Learned estimates of DFT results for materials that may not exist (not simulated directly)

## ordered CdTe0.5Se0.5 (P-4m2, No. 115)
ML-r2SCAN+rVV10 results
estimated band gap: 0.92 eV

## MoNbSi (P-62m)
ML-PBEsol results
formation energy: -0.53 eV per atom

## CoZr31N32 (P42/mbc, No. 135)
ML-r2SCAN results
shear modulus: 159 GPa

## Sr7Y8CrO20 (Cmcm, No. 63), temperature: 300 K
ML-r2SCAN results
isotopically pure lattice thermal conductivity: 2.92 W/(m K)

## Mn4WGe4Rh (112) (Cmcm, No. 63)
ML-r2SCAN results
surface energy: 1.23 J/m²

## a-Al0.9Lu0.1O1.5 deposited on Ge
ML-r2SCAN with hybrid band edges results
remark: a learned potential made the glass; this method failed a lab check
electron barrier: 2.81 eV

## ordered Hf0.75Zr0.25O2 (P-1, No. 2), Hf self-interstitial, growth conditions giving the lowest defect formation energy
ML-r2SCAN with HSE06 band edges results
remark: further charges may be stable
formation energy with Fermi level in mid gap: 0.79 eV

## ZnB3N3Te (P-3)
ML-r2SCAN results
estimated band gap: 1.41 eV

## Ba5YZn6 (Cmmm, No. 65)
ML-r2SCAN results
plasma frequency: 3.59 eV

## AgGaI4 (I-4, No. 82)
ML-r2SCAN results
bulk modulus: 9.0 GPa

## FeAlO3 (R32), Pd on Fe's site, in the growth that favours it most
ML-r2SCAN with HSE06 band edges results
remark: further charges may be stable
formation energy with Fermi level in mid gap: 1.37 eV

## Sr2Ca2TaAlRh2 (R3m, No. 160)
ML-r2SCAN+rVV10 results
bulk modulus: 28.7 GPa

## amorphous Y18Sb23Se40Te19
ML-r2SCAN with HSE06's shift results
remark: a learned potential made the glass; this method failed a lab check
estimated Tauc gap: 1.32 eV

## YBi2O4Se (P4/mmm, No. 123)
ML-GW (G0W0 from HSE06) results
estimated band gap: 0.62 eV

## KPb4SClO5 (Cc), (13-3) surface, from the bulk band edges
ML-HSE06 results
ionization potential: 5.72 eV

## Al3Ga electrode on a-ZrO2
ML-r2SCAN results
remark: a learned potential made the glass
unrelaxed work of separation: 1.99 J/m²

## amorphous SiO2/HfO2 with an oxide layer of V
ML-r2SCAN results
remark: a learned potential made the glass; this method failed a lab check; the HfO2 is largely crystalline
threshold shift: -0.233 V

## hexagonal Cr2AlC(0001) on top of tetragonal Hf2Ge(112)
ML-r2SCAN+rVV10 results
remark: this method failed a lab check
work of separation: 4.23 J/m²

## amorphous Mg54Ca31As15 oxide
ML-r2SCAN results
remark: a learned potential made the glass
static dielectric constant: 11.2

## Pt5In2S6 (P21/c, No. 14)
ML-r2SCAN+rVV10 results
mean linear thermal expansion at 300 K: 7.1 ppm/K

## melt-quenched amorphous (P2O5)0.69(In2O3)0.31
ML-r2SCAN+rVV10 results
remark: a learned potential made the glass
formation energy: -2.27 eV/atom

## Ca8PbZnFe6Si16O48 (C2, No. 5)
ML-r2SCAN+U+rVV10 results
mean electron effective mass: 1.94 electron masses

## LaMg2NbN4 (Pmn21), Li on Mg's site
ML-HSE06 results
remark: further charges may be stable
transition level above valence band (0/-1): 0.38 eV

## PdS2 (Pbca, No. 61), neutral S vacancy defect, S-rich chemical potentials
ML-r2SCAN+rVV10 results
formation energy: 2.14 eV